Machine-learning estimates, not calculations

* film of Pm-3m ThTe(110) on P4/nmm CuMnAs(001): ML-estimated r2SCAN+rVV10 ideal work of separation 2.31 J m⁻²
* film of P6/mmm LaCu2(10-11) on I4/mcm CoSn2(100): ML-estimated r2SCAN+rVV10 ideal work of separation 1.98 J m⁻²
* Im-3m Mo(100) on R-3m Bi2Se3(0001): ML-estimated r2SCAN+rVV10 (remark: this method failed a lab check: work of separation) ideal work of separation 2.65 J m⁻²
* film of I4/mmm ZrH2(101) on Fm-3m ErSb(100): ML-estimated r2SCAN+rVV10 ideal work of separation 1.49 J m⁻²
* film of F-43m InP(110) on Ima2 Sr2In2O5(100): ML-estimated r2SCAN+rVV10 ideal work of separation 2.28 J m⁻²
* P4/mmm NbIr(101) on Cmcm HfSi2(010): ML-estimated r2SCAN+rVV10 ideal work of separation 4.25 J m⁻²
* film of P4/mbm V3B2(201) on Im-3m Fe(100): ML-estimated r2SCAN+rVV10 ideal work of separation 4.8 J m⁻²
* film of I4/mcm Ta2B(101) on Fm-3m Al(111): ML-estimated r2SCAN+rVV10 ideal work of separation 3.7 J m⁻²
* Fm-3m LiBr(110) on Pnma Sb2Se3(101): ML-estimated r2SCAN+rVV10 ideal work of separation 0.24 J m⁻²
* film of P63/mmc Sc2O2S(0001) on I4/mmm Ba2PbO4(001): ML-estimated r2SCAN+rVV10 ideal work of separation 1.02 J m⁻²
* film of P63/mmc Dy(10-10) on P-6m2 WN(0001): ML-estimated r2SCAN+rVV10 ideal work of separation 4.97 J m⁻²
* film of Im-3m Li(100) on I4/m Nb5Se4(110): ML-estimated r2SCAN+rVV10 ideal work of separation 1.32 J m⁻²
* I222 Ag2BaSnS4(001) on Cmmm CdUO4(010): ML-estimated r2SCAN+rVV10 ideal work of separation 0.48 J m⁻²
* Ir(111) on a HfSi2(101) substrate: ML-estimated r2SCAN+rVV10 (remark: this method has passed no lab check, and failed one on pairs that react) ideal work of separation 4.15 J m⁻²
* Cr(110) on B-ended YB2(0001) (aluminium diboride structure): ML-estimated r2SCAN+rVV10 (remark: this method has passed no lab check, and failed one on pairs that react) ideal work of separation 6.17 J m⁻²
* film of P6/mmm YSi2(11-20) on P-3m1 Zr5Te6(10-10): ML-estimated r2SCAN+rVV10 ideal work of separation 1.24 J m⁻²
* film of Fm-3m NbC(100) on Pm-3m MgAg(110): ML-estimated r2SCAN+rVV10 ideal work of separation 1.83 J m⁻²
* film of Im-3m V(110) on C2/m TiO(20-1): ML-estimated r2SCAN+rVV10 ideal work of separation 3.17 J m⁻²
* film of P63/mmc PtSn(10-10) on Fm-3m ScS(100): ML-estimated r2SCAN+rVV10 ideal work of separation 1.12 J m⁻²
* film of Pm-3m YbPd(110) on P3221 SiO2(10-11): ML-estimated r2SCAN+rVV10 (remark: this method failed a lab check: work of separation) ideal work of separation 2.85 J m⁻²
* film of R-3m HgIn(10-14) on Fm-3m Cs2PtCl6(111): ML-estimated r2SCAN+rVV10 (remark: this method failed a lab check: work of separation) ideal work of separation 0.41 J m⁻²
* film of P4/nmm AcOCl(001) on I-42d AgGaSe2(110): ML-estimated r2SCAN+rVV10 ideal work of separation 0.42 J m⁻²
* Fm-3m Ag(110) on Fm-3m Co2MnSn(100): ML-estimated r2SCAN+rVV10 ideal work of separation 2.82 J m⁻²
* Cmcm Nb2B3(010) on P42/mmc PtS(110): ML-estimated r2SCAN+rVV10 (remark: this method failed a lab check: work of separation) ideal work of separation 3.85 J m⁻²
* film of Pm-3m Sr3SnO(110) on P4/nmm LiOH(001): ML-estimated r2SCAN+rVV10 (remark: this method failed a lab check: work of separation) ideal work of separation 0.62 J m⁻²
* film of Pm-3m Ni3Ge(111) on Pm-3m YPd3(111): ML-estimated r2SCAN+rVV10 ideal work of separation 3.24 J m⁻²
* Ag(111) on N-ended Ti3AlN(001) (antiperovskite structure): ML-estimated r2SCAN+rVV10 (remark: this method has passed no lab check, and failed one on pairs that react) ideal work of separation 1.96 J m⁻²
* film of R-3c LaAlO3(01-12) on Fdd2 Ag2O3(010): ML-estimated r2SCAN+rVV10 ideal work of separation 2.11 J m⁻²
* P-3m1 Ni2In3(01-11) on P-6m2 WN(0001): ML-estimated r2SCAN+rVV10 ideal work of separation 3.44 J m⁻²
* film of Im-3m Fe(111) on Fm-3m Co2FeAl(111): ML-estimated r2SCAN+rVV10 ideal work of separation 6.04 J m⁻²
* film of Pmmn Ag3Sn(021) on P63/mmc Ti3Al(10-10): ML-estimated r2SCAN+rVV10 ideal work of separation 3.14 J m⁻²
* film of Pm-3n Nb3Sn(111) on I4/mmm MoSi2(110): ML-estimated r2SCAN+rVV10 ideal work of separation 3.82 J m⁻²